Rough figures, taken from calculations and perturbed at random.

For the CdSe–ZnTe heterointerface (substrate: CdSe(001)), the conduction band lineup (ZnTe measured from CdSe) expected from approximate HSE06 + spin-orbit coupling is about 1.2 eV.
Within approximate HSE06 + spin-orbit coupling, the conduction band lineup (In0.5625Al0.4375As measured from InAs) for the InAs–InxAl1−xAs (x = 0.5625) heterointerface (substrate: InAs(001)) comes to about 0.38 eV.
If you need the conduction band lineup (Hg0.25Mg0.75S measured from Hg0.5625Mg0.4375S) for the HgxMg1−xS (x = 0.5625)–HgxMg1−xS (x = 0.25) heterointerface (substrate: Hg0.25Mg0.75S(001)), approximate HSE06 + spin-orbit coupling gives 0.6 eV.
Going by approximate HSE06 + spin-orbit coupling, the conduction band lineup (GaAs measured from Al0.1875Ga0.8125As) for Al0.1875Ga0.8125As/GaAs on GaAs(001) should be about -0.27 eV.
Next is the AlxGa1−xAs (x = 0.9375)–Ge heterointerface (substrate: Ge(110)) (remark: this method failed a lab check: barrier for electrons), where approximate HSE06 + spin-orbit coupling puts the conduction band lineup (Ge measured from Al0.9375Ga0.0625As) at 0.12 eV.
For the InxGa1−xAs (x = 0.8125)–Al0.9375Ga0.0625As0.375Sb0.625 heterointerface (substrate: InP(001)), we find the approximate HSE06 + spin-orbit coupling conduction band lineup (Al0.9375Ga0.0625As0.375Sb0.625 measured from In0.8125Ga0.1875As) to be about 0.65 eV.
Estimated conduction band lineup (Al0.3125Ga0.6875N measured from Al0.875Ga0.125N) for Al0.875Ga0.125N/Al0.3125Ga0.6875N on GaN(0001) (approximate HSE06 + spin-orbit coupling): -0.8 eV.
We consider the GaAs1−xSbx (x = 0.1875)–InxGa1−xAs (x = 0.25) heterointerface (substrate: InP(001)), for which the approximate HSE06 + spin-orbit coupling conduction band lineup (In0.25Ga0.75As measured from GaAs0.8125Sb0.1875) is -0.18 eV.
Approximate HSE06 + spin-orbit coupling conduction band lineup (In0.9375Al0.0625As0.6875Sb0.3125 measured from In0.6875Ga0.3125As0.75Sb0.25) for the In0.6875Ga0.3125As0.75Sb0.25–In0.9375Al0.0625As0.6875Sb0.3125 heterointerface (substrate: GaSb(001)): about 0.3 eV.
Checked the approximate HSE06 + spin-orbit coupling conduction band lineup (GaAs0.9375Sb0.0625 measured from GaAs0.25P0.75) for the GaAs1−xPx (x = 0.75)–GaAs1−xSbx (x = 0.0625) heterointerface (substrate: GaAs0.375P0.625(001)) and got -0.4 eV.
Result for the AlN–In0.125Al0.75Ga0.125N heterointerface (substrate: In0.0625Al0.9375N(0001)), approximate HSE06 + spin-orbit coupling level, conduction band lineup (In0.125Al0.75Ga0.125N measured from AlN): -1.03 eV.
The conduction band lineup (InP measured from AlAs0.4375Sb0.5625) that approximate HSE06 + spin-orbit coupling assigns to the AlAs1−xSbx (x = 0.5625)–InP heterointerface (substrate: InP(001)) is -0.62 eV.
Estimated conduction band lineup (Cd0.1875Zn0.8125O measured from ZnO) for ZnO/Cd0.1875Zn0.8125O on Mg0.3125Zn0.6875O(0001) (approximate HSE06 + spin-orbit coupling): about -0.76 eV.
Using approximate HSE06 + spin-orbit coupling, we find that the conduction band lineup (In0.1875Al0.8125As measured from Al0.125Ga0.875As0.1875Sb0.8125) for the Al0.125Ga0.875As0.1875Sb0.8125–InxAl1−xAs (x = 0.1875) heterointerface (substrate: InP(001)) is about -0.17 eV.
According to approximate HSE06 + spin-orbit coupling, the conduction band lineup (GaAs measured from In0.1875Al0.375Ga0.4375P) for the In0.1875Al0.375Ga0.4375P–GaAs heterointerface (substrate: GaAs(001)) equals about -0.17 eV.
Applied to the InxAl1−xAs (x = 0.6875)–InAs1−xPx (x = 0.75) heterointerface (substrate: InP(001)), approximate HSE06 + spin-orbit coupling gives the conduction band lineup (InAs0.25P0.75 measured from In0.6875Al0.3125As) as -0.24 eV.
According to approximate HSE06 + spin-orbit coupling, the conduction band lineup (Cd0.5Mg0.5Se0.6875Te0.3125 measured from In0.375Ga0.625P0.3125Sb0.6875) for the In0.375Ga0.625P0.3125Sb0.6875–Cd0.5Mg0.5Se0.6875Te0.3125 heterointerface (substrate: InAs(110)) (remark: this method failed a lab check: barrier for electrons) equals about 0.36 eV.
In approximate HSE06 + spin-orbit coupling, the conduction band lineup (In0.375Al0.625P measured from Al0.5Ga0.5As0.625P0.375) associated with the Al0.5Ga0.5As0.625P0.375–InxAl1−xP (x = 0.375) heterointerface (substrate: GaAs(001)) is -0.2 eV.
